A fitted model's guesses for known or invented materials (not calculations)

Calculations on Nb6ThHf2C2N9 (#166) with ML-r2SCAN yield an estimated band gap of 0.00 eV.

Calculations on AlLaP2 (#14) with ML-r2SCAN yield an estimated band gap of 0.96 eV.

With ML-r2SCAN, we obtain for Mo2Sn6NbTa12 (#22) an estimated band gap of 0.00 eV.

With ML-r2SCAN, we obtain for Ta3Mn2B2P2W2 (Immm) an estimated band gap of 0.00 eV.